Crystal & Functional & Remark & Electron barrier from the first layer into the second [eV] \\
\hline
In0.0625Ga0.9375As0.125P0.875/AlAs heterojunction, strained to GaP (001) & ML-HSE06+SOC & this method failed a lab check & -0.5 \\
Zn0.5Cd0.5Se/CdSe heterojunction, strained to In0.5625Al0.4375As (001) & ML-HSE06+SOC & this method failed a lab check & -0.3 \\
Al0.875Ga0.125As0.5625P0.4375/GaAs on InP(001) & ML-HSE06+SOC & this method failed a lab check & -0.2 \\
In0.5Al0.1875Ga0.3125As/In0.4375Ga0.5625P heterojunction, strained to ZnSe (001) & ML-HSE06+SOC & this method failed a lab check & 0.4 \\
InP/InAs0.0625P0.9375 heterojunction, strained to InP (110) & ML-HSE06+SOC & this method failed a lab check & 0.0 \\
In0.375Al0.1875Ga0.4375As/GaAs heterojunction, strained to GaAs0.0625P0.9375 (001) & ML-HSE06+SOC & this method failed a lab check & 0.3 \\
In0.25Ga0.75As0.25P0.75/Al0.375Ga0.625As heterojunction, strained to Si (001) & ML-HSE06+SOC & this method failed a lab check & 0.1 \\
In0.75Ga0.25P/Cd0.3125Mg0.6875S0.625Se0.375 on GaP(001) & ML-HSE06+SOC & this method failed a lab check & 0.0 \\
In0.75Al0.25As0.1875P0.8125/Al0.4375Ga0.5625As0.5Sb0.5 heterojunction, strained to In0.6875Al0.3125P (001) & ML-HSE06+SOC & this method failed a lab check & 0.4 \\
Cd0.3125Mg0.6875S/Ge on Al0.6875Ga0.3125As(001) & ML-HSE06+SOC & this method failed a lab check & -0.1 \\
AlAs0.5P0.5/In0.25Ga0.75As0.5625Sb0.4375 heterojunction, strained to InP (001) & ML-HSE06+SOC & this method failed a lab check & 0.0 \\
In0.5Ga0.5As/In0.375Al0.625Sb heterojunction, strained to In0.5Ga0.5Sb (001) & ML-HSE06+SOC & this method failed a lab check & 1.4 \\
In0.1875Al0.3125Ga0.5As/Si0.03125Ge0.96875 heterojunction, strained to Si (001) & ML-HSE06+SOC & this method failed a lab check & 0.0 \\
Hg0.1875Mg0.8125S/Cd0.125Mg0.875S on GaAs(110) & ML-HSE06+SOC & this method failed a lab check & 0.6 \\
Al0.75Ga0.25As/In0.5Al0.5As0.5Sb0.5 heterojunction, strained to GaAs (001) & ML-HSE06+SOC & this method failed a lab check & -0.2 \\
In0.3125Al0.6875As/AlAs0.1875Sb0.8125 heterojunction, strained to GaSb (001) & ML-HSE06+SOC & this method failed a lab check & 0.5 \\
AlAs/In0.125Ga0.875P on InP(001) & ML-HSE06+SOC & this method failed a lab check & -0.2 \\
Si0.21875Ge0.78125/Si0.6875Ge0.3125 heterojunction, strained to Ge (001) & ML-HSE06+SOC & this method failed a lab check & -0.5 \\
In0.75Al0.25P/Si0.25Ge0.75 on InP(001) & ML-HSE06+SOC & this method failed a lab check & -0.4 \\
Al0.8125Ga0.1875N/In0.1875Al0.8125N heterojunction, strained to ZnO (0001) & ML-HSE06+SOC & this method failed a lab check & -0.6 \\
In0.6875Ga0.3125As/In0.4375Al0.5625As heterojunction, strained to InP (001) & ML-HSE06+SOC & this method failed a lab check & 0.7 \\
Al0.125Ga0.875N/In0.25Al0.75N heterojunction, strained to AlN (10−10) & ML-HSE06+SOC & this method failed a lab check & -0.2 \\
In0.1875Al0.5625Ga0.25As/In0.625Al0.375P on GaAs(001) & ML-HSE06+SOC & this method failed a lab check & 0.0 \\
Zn0.375Cd0.625Se/In0.9375Al0.0625As heterojunction, strained to Hg0.25Cd0.75S (001) & ML-HSE06+SOC & this method failed a lab check & -0.2 \\